Machine-learning estimates, not calculations

Formula, Functional, Remark, Result
hexagonal TaS2 (0001) on a fcc Ni (110) substrate, ML-r2SCAN+rVV10, -, ideal work of separation (W_sep) 2.18 J m⁻²
FeB-type ZrGe (110) on a cubic Ba3SnO (100) substrate, ML-r2SCAN+rVV10, -, ideal work of separation (W_sep) 1.64 J m⁻²
α-Ga (111) on a hexagonal Ti2InN (0001) substrate, ML-r2SCAN+rVV10, -, ideal work of separation (W_sep) 3.79 J m⁻²
Fm-3m ThP(100) on Pnma ZrGe(110), ML-r2SCAN+rVV10, -, ideal work of separation (W_sep) 1.59 J m⁻²
rhombohedral SrSn2As2 (0001) on a chalcopyrite CaGeN2 (110) substrate, ML-r2SCAN+rVV10, this method failed a lab check: work of separation, ideal work of separation (W_sep) 0.59 J m⁻²
tetragonal MnGa (001) on an orthorhombic CaZrO3 (001) substrate, ML-r2SCAN+rVV10, this method failed a lab check: work of separation, ideal work of separation (W_sep) 1.69 J m⁻²
cubic AgSbF6 (100) on a tetragonal Sr4As2O (001) substrate, ML-r2SCAN+rVV10, -, ideal work of separation (W_sep) 1.55 J m⁻²
R32 Ni3Se2(11-20) on Fm-3m Pb(111), ML-r2SCAN+rVV10, -, ideal work of separation (W_sep) 1.95 J m⁻²
L12 VIr3 (100) on a cubic LaRu2 (110) substrate, ML-r2SCAN+rVV10, -, ideal work of separation (W_sep) 4.96 J m⁻²
R-3m B(01-12) on I-42d CuBS2(101), ML-r2SCAN+rVV10, -, ideal work of separation (W_sep) 2.34 J m⁻²
HfO2 (010) [Pbca] on an α-CdP2 (100) substrate, ML-r2SCAN+rVV10, -, ideal work of separation (W_sep) 1.09 J m⁻²
cubic Mo3Ge (100) on a fcc Ni (100) substrate, ML-r2SCAN+rVV10, -, ideal work of separation (W_sep) 4.87 J m⁻²
Cu3Au (111) on an O-terminated PdCoO2 (0001) substrate, ML-r2SCAN+rVV10, "this method has passed no lab check, and failed one on pairs that react", separation work 2.51 J m⁻²
trigonal PtSe2 (0001) on a cubic BP (111)A substrate, ML-r2SCAN+rVV10, this method failed a lab check: work of separation, ideal work of separation (W_sep) 0.87 J m⁻²
trigonal BeF2 (10-10) on a hexagonal Na3Sb (0001) substrate, ML-r2SCAN+rVV10, -, ideal work of separation (W_sep) 0.74 J m⁻²
hexagonal Ru (10-10) on an orthorhombic Cr3C2 (101) substrate, ML-r2SCAN+rVV10, -, ideal work of separation (W_sep) 5.51 J m⁻²